Formula  Space group  Method  Volume-normalised absorption cross-section of a small spherical particle in water over 400–700 nm [μm²/μm³]
PdAg4As4  C2/m  ML-DFT (r2SCAN)  17.7
MnRhIrAl  F-43m  ML-DFT (r2SCAN)  13.0
HfFePdCo  F-43m  ML-DFT (r2SCAN)  14.9
MgBe13  Fm-3c  ML-DFT (r2SCAN)  12.8
Cs6C32Te9  Imm2  ML-DFT (r2SCAN)  9.6
Sr4Mn2B5Ru3C5  C2/m  ML-DFT (r2SCAN)  16.3
Ba2GaCoB3Ir2Rh2  Fmmm  ML-DFT (r2SCAN)  15.7
Ba4LaTi3In8  P63mc  ML-DFT (r2SCAN)  17.4